Within ML-r2SCAN meta-GGA, K9Na3Ho4As8 (space group I213) is found to have an electronic permittivity by r2SCAN of 6.04.

Within ML-HSE06 hybrid DFT, Na2CuO2 (space group P43212) is found to have a static dielectric constant of 7.0.

Within ML-r2SCAN meta-GGA, tetragonal YMgPd10Se2 (space group P4/mmm) is found to have a shear modulus of 43.6 GPa.

Within ML-r2SCAN meta-GGA, rhombohedral Ba3Pt2(01-12) (space group R-3m) is found to have a work function of 2.18 eV.

Within ML-r²SCAN with HSE06 band edges, a WIr/Ge(110) Schottky junction (remark: this method failed a lab check) is found to have an electron barrier of 0.55 eV.

CaS(100) [Fm-3m] covered by Cu2SnTe3(010) [Imm2] was studied in ML-r²SCAN+rVV10 (remark: this method failed a lab check), where its work of separation equals 0.29 J/m².

GaN with a Ga0.6Be0.4O0.79N0.34 overlayer was studied in ML-r²SCAN with hybrid band edges (remark: a learned potential made the glass; this method failed a lab check), where its electron barrier equals 0.86 eV.

Within ML-r²SCAN+rVV10, the TiSe2 bilayer (remark: this method failed a lab check) is found to have a work of separation of 0.329 J/m².

Within ML-DFT (PBEsol), tetragonal BRuY (space group I4mm) is found to have a shear modulus of 61 GPa.

Within ML-r²SCAN+U+rVV10, Cu(TaO3)2 (space group I41/a) is found to have a formation energy of -2.65 eV/atom.

tetragonal La15Pd5Pt6Au4 (space group P-4) was studied in ML-r2SCAN meta-GGA, where its shear modulus equals 18.0 GPa.

Within ML-r²SCAN+rVV10, monoclinic C13H8F2O (space group C2/c) is found to have a hole mass of 8.1 m_e.

Within ML-r2SCAN meta-GGA, trigonal Mg4BeZn4Se9 (space group P3m1) (temperature: 300) is found to have a mean lattice thermal conductivity with one isotope of each element at 300 K by the Boltzmann equation in r2SCAN of 11.0 W/(m K).

Within ML-r2SCAN meta-GGA, rhombohedral BaSrIn2S5 (space group R-3) is found to have a formation energy of -1.52 eV/atom.

Al incorporated on the Mg sublattice in orthorhombic MgGeN2 (space group Pna21) was studied in ML-r²SCAN with HSE06 band edges (remark: further charges may be stable), where its transition level above valence band (+1/0) equals 4.07 eV.

Si-Al-O-N glass (cation ratio Si:Al = 62:38, N/(N+O) = 0.6) was studied in ML-r²SCAN with HSE06's shift (remark: a learned potential made the glass; this method failed a lab check), where its predicted Tauc gap equals 4.95 eV.